ML-r2SCAN+rVV10 with HSE06 band edges gives CuAl2 (110) on an InGaP2 (100) [zincblende (110)] substrate (remark: this method failed a lab check) an n-type barrier height of 0.87 eV. ML-r2SCAN+rVV10 with HSE06 band edges predicts that Fm-3m NiSi2(110) on Fm-3m MgS(100) (remark: this method failed a lab check) has an n-type barrier height of 1.89 eV. ML-r2SCAN+rVV10 with HSE06 band edges predicts that Cmmm BiTi8O7(010) on Cmcm SnSe(010) (remark: this method failed a lab check) has an n-type barrier height of -0.19 eV. ML-r2SCAN+rVV10 with HSE06 band edges gives tetragonal YSi2 (001) on a Bi2MgO6 (110) substrate (remark: this method failed a lab check) an n-type barrier height of -0.95 eV. ML-r2SCAN+rVV10 with HSE06 band edges gives P42/mnm RuO2(100) on P4/nmm SmSF(001) (remark: this method failed a lab check; 4f levels left out) an n-type barrier height of 0.66 eV. ML-r2SCAN+rVV10 with HSE06 band edges gives Ta2N (0001) on a GeAsSe (001) substrate (remark: this method failed a lab check) an n-type barrier height of 1.30 eV. ML-r2SCAN+rVV10 with HSE06 band edges gives Fm-3m Pt(100) on Cmcm CaPtO3(011) (remark: this method failed a lab check) an n-type barrier height of 1.88 eV. ML-r2SCAN+rVV10 with HSE06 band edges predicts that NdS (100) on a LaOF (001) substrate, coincidence cell 3 (remark: this method failed a lab check; 4f levels left out) has an n-type barrier height of 1.91 eV. ML-r2SCAN+rVV10 with HSE06 band edges gives P6/mmm TaB2(10-12) on P212121 As2O5(110) (remark: this method failed a lab check) an n-type barrier height of 0.31 eV. ML-r2SCAN+rVV10 with HSE06 band edges predicts that NbSi2 (10-10) on a Si2CN4 (100) substrate (remark: this method failed a lab check) has an n-type barrier height of 2.96 eV. ML-r2SCAN+rVV10 with HSE06 band edges gives BiTi8O7 (010) on a Na2O (111) substrate (remark: this method failed a lab check) an n-type barrier height of 1.19 eV. ML-r2SCAN+rVV10 with HSE06 band edges predicts that I4/mcm CuAl2(101) on R-3c AlF3(10-14), fit 2 (remark: this method failed a lab check) has an n-type barrier height of 3.09 eV. ML-r2SCAN+rVV10 with HSE06 band edges gives Fm-3m TaN(100) on Fdd2 Sr3As4(110) (remark: this method failed a lab check) an n-type barrier height of 0.41 eV. ML-r2SCAN+rVV10 with HSE06 band edges predicts that I4/mmm TiAl3(001) on R-3 La4Ti3O12(01-12) (remark: this method failed a lab check) has an n-type barrier height of 0.73 eV. ML-r2SCAN+rVV10 with HSE06 band edges predicts that P63/mmc V2AlC(0001) on Fd-3m ZnAl2O4(100) (remark: this method failed a lab check) has an n-type barrier height of 2.09 eV. ML-r2SCAN+rVV10 with HSE06 band edges gives Ti3SiC2 (0001) on a MgAl2C2 (0001) substrate (remark: this method failed a lab check) an n-type barrier height of 1.17 eV. ML-r2SCAN+rVV10 with HSE06 band edges gives ScAl3 (110) on a hexagonal Si3N4 (10-10) substrate (remark: this method failed a lab check) an n-type barrier height of 3.11 eV. ML-r2SCAN+rVV10 with HSE06 band edges gives Ir3Ge7 (110) on a Sr3P2O8 (0001) substrate (remark: this method failed a lab check) an n-type barrier height of 4.10 eV. ML-r2SCAN+rVV10 with HSE06 band edges predicts that Bi (0001) on a Cu2CdSiSe4 (010) substrate (remark: this method failed a lab check) has an n-type barrier height of 0.35 eV. ML-r2SCAN+rVV10 with HSE06 band edges gives YSb (100) on an InGaP2 (100) [zincblende (110)] substrate (remark: this method failed a lab check) an n-type barrier height of 0.93 eV. ML-r2SCAN+rVV10 with HSE06 band edges predicts that Fm-3m DyH2(111) on R-3m Sr3P2O8(0001) (remark: this method failed a lab check; 4f levels left out) has an n-type barrier height of 3.06 eV. ML-r2SCAN+rVV10 with HSE06 band edges predicts that ScSe (100) on a SrAs (10-10) substrate (remark: this method failed a lab check) has an n-type barrier height of -0.10 eV. ML-r2SCAN+rVV10 with HSE06 band edges predicts that Ta (110) on a Ca2V2O7 (001) substrate (remark: this method failed a lab check) has an n-type barrier height of 0.62 eV. ML-r2SCAN+rVV10 with HSE06 band edges gives I4/mmm ZrH2(101) on P-4m2 HgCdTe2(100) [zincblende (110)] (remark: this method failed a lab check) an n-type barrier height of -0.44 eV.